{"compound": "a-Ni13Ge33S54", "method": "ML-r²SCAN+rVV10", "remark": "a learned potential made the glass", "density ρ [g/cm3]": 3.5}
{"compound": "CoIrMg6", "space_group": "P4/mmm", "system": "(001) face", "method": "ML-DFT-r2SCAN", "workfunction [eV]": 3.3}
{"compound": "TaSi2(10-11) [P6_422] deposited on CaF2(111) [Fm-3m], fit 2", "method": "ML-r²SCAN+rVV10", "remark": "this method failed a lab check", "work per unit area to separate the interface into two free surfaces [J/m^2]": 0.5}
{"compound": "amorphous Y59Co30P11", "method": "ML-DFT-r2SCAN", "remark": "a learned potential made the glass", "density ρ [g/cm3]": 5.2}
{"compound": "Y2Bi2Ge2O9F2", "space_group": "P1", "method": "ML-r²SCAN+U", "shear modulus μ [GPa]": 43}
{"compound": "Mn2CuAg8Br16", "space_group": "R3", "method": "ML-r²SCAN+U+rVV10", "enthalpy of formation [eV per atom]": -0.6}
{"compound": "dibismuth triselenide", "space_group": "Pnma", "system": "O at the Bi position (O_{Bi})", "method": "ML-DFT-HSE06", "remark": "further charges may be stable", "(+1/0) level relative to the valence band maximum [eV]": 0.6}
{"compound": "LaMn2AsN", "space_group": "Cmcm", "system": "neutral La monovacancy (V_{La}), in the lanthanum-rich limit", "method": "ML-DFT-r2SCAN", "ΔE_f [eV]": 4.0}
{"compound": "HfMg3", "space_group": "P6_3/mmc", "method": "ML-DFT-PBEsol", "predicted electronic band gap [eV]": 0.0}
{"compound": "crystalline Ti3Pb/a-ZrO2 interface", "method": "ML-DFT-r2SCAN", "remark": "a learned potential made the glass; this method failed a lab check", "effective work function [eV]": 3.7}
{"compound": "Sn3SiO8", "space_group": "Immm", "method": "ML-DFT-r2SCAN", "m_h* [m₀]": 1.5}
{"compound": "Rh4Sb3Te5", "space_group": "R3", "method": "ML-DFT-r2SCAN", "shear modulus μ [GPa]": 63}